orthorhombic BaPtGa2(170) surface (No. 63); ML-DFT (r2SCAN); E_vac − EF 2.93 eV
orthorhombic LaYPuUO8 (No. 47); ML-G0W0 with spin-orbit coupling; estimated E_gap 2.22 eV